Approximate values: calculated results with some random noise added.

In this work, the metastable (−/2−) charge transition level above the VBM for the Ge-Ca pair (Ge_Zr–Ca_Zr) in monoclinic zirconium(IV) oxide (P2_1/c, monoclinic) at the approximate DFT-HSE06 level is about 1.1 eV.
Next is the Zn-Al pair (Zn_In–Al_In) in bixbyite diindium trioxide, where approximate DFT-r2SCAN puts the complex binding energy (> 0 is attractive) for (Al_In–Zn_In)× formed from Al_In× + Zn_In× at -0.02 eV.
Result for the Si-Be pair (Si_In–Be_In) in indium monophosphide (InP), approximate DFT-HSE06 level, complex binding energy (> 0 is attractive) for neutral pair from neutral constituents: 1.11 eV.
The table lists the approximate DFT-HSE06 complex binding energy (> 0 is attractive) for neutral pair from neutral constituents for a vacancy of Y next to interstitial H in cubic Y2O3 (Ia-3) as 5.11 eV.
For the vacancy-Al pair (v_Mg–Al_Mg) in magnesium monoxide (MgO), approximate DFT-HSE06 gives the (+/0) charge transition level above the VBM as -0.02 eV.
Entry for interstitial Ca diffusion in 4H-carborundum (+2 charge state): approximate DFT-HSE06 migration energy for two-dimensional diffusion in the (0 0 1) plane = 3.1 eV.
For the vacancy-Sc pair (v_O–Sc_Zr) in m-zirconium(IV) oxide, approximate DFT-HSE06 gives the complex binding energy (> 0 is attractive) for neutral pair from neutral constituents as 3.86 eV.
The value we adopt for the approximate DFT-r2SCAN metastable (−/2−) charge transition level above the VBM of the La-Ga pair (La_Zr–Ga_Hf) in monoclinic ordered Hf0.5Zr0.5O2 (Pc, monoclinic, atomically ordered alloy) is about 0.58 eV.
Within the approximate DFT-HSE06 approximation, the (+/0) charge transition level above the VBM for the Zn-Zn pair (Zn_Ga–Zn_Ga) in monoclinic indium gallium zinc oxide (InGaZnO4) (P2/m, monoclinic, atomically ordered alloy) takes the value about 0.0 eV.
The approximate r2SCAN+rVV10 with HSE06 band edges functional places the hole Schottky barrier for monolayer WSe2 on Nb(100) (remark: this method failed a lab check: a barrier's change between two contacts, against spectra) at about 1.14 eV.
Approximate DFT-r2SCAN energy of segregation to the interface from within Si0.5Ge0.5 for In in place of Ge or Si at the interface of Si0.5Ge0.5 on Si(001) (0.84×10¹⁴ per cm²) (remark: the alloy is an ordered stand-in): 0.09 eV.
Entry for Al on Ga's site next to N on O's site in InGaZnO4 (P2/m, an ordered alloy): approximate DFT-r2SCAN (2+/0) charge transition level above the VBM = about 0.11 eV.
Within approximate DFT-r2SCAN, the complex binding energy (> 0 is attractive) for (F_O–Na_Mg)× formed from F_O• + Na_Mg′ for the Na-F pair (Na_Mg–F_O) in magnesium monoxide (MgO) comes to about 0.6 eV.
In the approximate DFT-HSE06 description of a substitutional N impurity at the O site in m-hafnium(IV) oxide, the metastable (3+/2+) charge transition level below the CBM is 4.53 eV.
Property: relative energy of the most stable configuration found at 4.5 Å separation (q = -1, closest pair set to zero); system: the Sc-Ca pair (Sc_Ga–Ca_Ga) in gallium mononitride (GaN); approximate DFT-r2SCAN value: about 0.2 eV.
The complex binding energy (> 0 is attractive) for neutral pair from neutral constituents obtained with approximate DFT-HSE06 for the O-Cd pair (O_P–Cd_Ga) in gallium monophosphide (GaP) is about 2.46 eV.
The entry for the Nb-Cl pair (Nb_Zr–Cl_O) in monoclinic zirconium(IV) oxide records the approximate DFT-HSE06 complex binding energy (> 0 is attractive) for neutral pair from neutral constituents as about 1.2 eV.
